According to ML-r2SCAN meta-GGA, the silver cadmium indium sulfide AgCd2InS4 (I-42m, no. 121) has a highest polar longitudinal optical phonon frequency of 328 cm-1.
According to ML-r²SCAN+U and r²SCAN+U+rVV10, the palladium oxide PdO2 (R-3m, no. 166) has a highest polar longitudinal optical phonon frequency of 627 cm-1.
At the ML-r²SCAN+rVV10 and r²SCAN level, the calcium lanthanum cobalt oxide CaLa2CoO6 (R-3, no. 148) shows a highest polar longitudinal optical phonon frequency of 669 cm-1.
According to ML-r²SCAN and r²SCAN+rVV10, Ba2Li2Tb2S3O3 (C2, no. 5) has a highest polar longitudinal optical phonon frequency of 611 cm-1.
At the ML-r2SCAN meta-GGA level, ScCa2H7 (P41212) shows a highest polar longitudinal optical phonon frequency of 1353 cm-1.
At the ML-r2SCAN meta-GGA level, Ti3Cr2Mo2W3O24 (P21) shows a highest polar longitudinal optical phonon frequency of 1031 cm-1.
According to ML-r2SCAN meta-GGA, Ag2CdS2 (P21) has a highest polar longitudinal optical phonon frequency of 319 cm-1.
At the ML-r²SCAN+rVV10 and r²SCAN level, CaBiSe2F (F-43m, no. 216) shows a highest polar longitudinal optical phonon frequency of 358 cm-1.
At the ML-r2SCAN meta-GGA level, Zr6In3Ga2Ni6Sb5 (I-42d, no. 122) shows a highest polar longitudinal optical phonon frequency of 258 cm-1.
At the ML-r²SCAN and r²SCAN+rVV10 level, LiGe(BiO2)3 (C2) shows a highest polar longitudinal optical phonon frequency of 744 cm-1.
At the ML-r²SCAN and r²SCAN+rVV10 level, GaAlAs2S8 (P222, no. 16) shows a highest polar longitudinal optical phonon frequency of 498 cm-1.
According to ML-r²SCAN+rVV10 and r²SCAN, W3Se4S2 (P-6m2) has a highest polar longitudinal optical phonon frequency of 424 cm-1.
According to ML-r²SCAN+rVV10 and r²SCAN, Sr4SbNSe (Cmcm, no. 63) has a highest polar longitudinal optical phonon frequency of 408 cm-1.
At the ML-r²SCAN+rVV10 and r²SCAN level, BaLaCuOS2 (Cmcm) shows a highest polar longitudinal optical phonon frequency of 481 cm-1.
At the ML-r²SCAN and r²SCAN+rVV10 level, ZnInAlTe2Se2 (P1, no. 1) shows a highest polar longitudinal optical phonon frequency of 361 cm-1.
According to ML-r2SCAN meta-GGA, CsH2PO4 (P21, no. 4) has a highest polar longitudinal optical phonon frequency of 3018 cm-1.
According to ML-r2SCAN meta-GGA, the silver indium aluminum oxide Ag2InAlO4 (P-3m1, no. 164) has a highest polar longitudinal optical phonon frequency of 726 cm-1.
According to ML-r²SCAN+rVV10 and r²SCAN, ZnAlGaTe3O (P1) has a highest polar longitudinal optical phonon frequency of 654 cm-1.
According to ML-r²SCAN+U+rVV10 and HSE06, Rb3Al2Cr2Cl4F9 (P21/c, no. 14) has a highest polar longitudinal optical phonon frequency of 741 cm-1.
According to ML-r2SCAN meta-GGA, the titanium cobalt indium antimonide Ti2Co2InSb (I-42d, no. 122) has a highest polar longitudinal optical phonon frequency of 317 cm-1.
At the ML-r²SCAN and r²SCAN+rVV10 level, the barium aluminum arsenide Ba3Al3As5 (R-3c, no. 167) shows a highest polar longitudinal optical phonon frequency of 396 cm-1.
At the ML-r2SCAN meta-GGA level, the scandium titanium oxide Sc4TiO8 (P-6, no. 174) shows a highest polar longitudinal optical phonon frequency of 786 cm-1.
According to ML-r2SCAN meta-GGA, Ge3TeS2O3 (P-4m2, no. 115) has a highest polar longitudinal optical phonon frequency of 858 cm-1.
At the ML-r²SCAN and r²SCAN+rVV10 level, LaTc2AsP10 (P21/m, no. 11) shows a highest polar longitudinal optical phonon frequency of 494 cm-1.
According to ML-r²SCAN+U and HSE06, the cobalt aluminum fluoride CoAl2F9 (C2/m, no. 12) has a highest polar longitudinal optical phonon frequency of 796 cm-1.
At the ML-r²SCAN and r²SCAN+rVV10 level, CuAlAs2S6 (R3, no. 146) shows a highest polar longitudinal optical phonon frequency of 427 cm-1.
At the ML-r2SCAN meta-GGA level, Ba2YAl2Cu3B2O14 (Pccn) shows a highest polar longitudinal optical phonon frequency of 1189 cm-1.
At the ML-r2SCAN meta-GGA level, the strontium calcium titanium oxide SrCaTi2O6 (Pmc21, no. 26) shows a highest polar longitudinal optical phonon frequency of 809 cm-1.
At the ML-r2SCAN meta-GGA level, the manganese scandium hafnium sulfide MnSc2HfS6 (R3, no. 146) shows a highest polar longitudinal optical phonon frequency of 381 cm-1.
At the ML-r2SCAN meta-GGA level, the strontium lutetium oxide SrLu2O4 (P31c, no. 159) shows a highest polar longitudinal optical phonon frequency of 614 cm-1.
At the ML-r²SCAN+rVV10 and r²SCAN level, Ba4SbNTe (Cmcm) shows a highest polar longitudinal optical phonon frequency of 335 cm-1.
At the ML-r2SCAN meta-GGA level, KH3BiO3F (P21/c, no. 14) shows a highest polar longitudinal optical phonon frequency of 3768 cm-1.